Estimates, from a fitted model

For each compound: ML-estimated highest zone-centre phonon frequency [cm⁻¹]; ML-estimated average atomic volume [Å³]; ML-estimated thermal conductivity [W/(cm K)]
SrYCoO4 664 12.66 0.031
Ho₃Ga₂HO₈ 1341 11.82 0.031
BaKSb 137 40.8 0.011
CoCs₂As₂Se₆ 301 30.9 0.0064
PrSc₃Se₂ 246 22.9 0.068
TbCRh₃ 492 14.12 0.08
WAl₂Ba₃O₉ 839 13.69 0.027
Al₀.₈₆₃₃Rh₀.₀₂₆₇B₂ 997 8.65 1.2
CdSe₂Cl (P2₁/c) 258 26.2 0.009
BiIn₃La 148 28.7 0.14
Ru2Cu9B6O22 1250 10.45 0.038
PdRb₂Br₄ 241 37.0 0.010
ErSbO₄ (I4₁/amd) 802 13.09 0.071
W₂Nb₂MgBa₆O₁₈ 866 14.18 0.015
Tm₃CeS₆ 331 23.0 0.013
PdC₂O₂ 2097 15.20 0.054
Se₆Br₂O₁₁ 842 17.11 0.020
Lu₂RbC₄SN₇ 2243 17.02 0.033
ordered Rb₁.₅Li₀.₅CrO₄ 963 17.24 0.014
In₂TaCs₄I₆Cl₆ 260 39.2 0.0031
RbTlS₂O₈ 1230 14.57 0.018
CdAg₂GeO₄ 749 14.60 0.015
Si₀.₅₁₆₂Al₀.₃₇₃₈B₂ (P6/mmm) 1008 9.68 0.72
Mg2GeS4 (Pnma) 441 20.6 0.021
Fe₅Yb₃O₁₂ 705 11.75 0.052
Sr₂As₁.₆₄Ta₀.₃₆S₇ (C2/m) 464 25.2 0.009
Fe₀.₃₇₂Ni₀.₅₅₈O 513 9.74 0.10
Sn₀.₃₃₂Ge₀.₄₉₈V₀.₁₅₅S₂ 455 24.8 0.018
Na4CdP2 338 26.6 0.021
Mg₂As₀.₁₈P₁.₈₂O₇ 1224 10.96 0.040
NiNb₆Mg₂Sr₆O₂₄ 871 12.45 0.016
Sn₃La₂K₂O₁₀ 749 14.22 0.034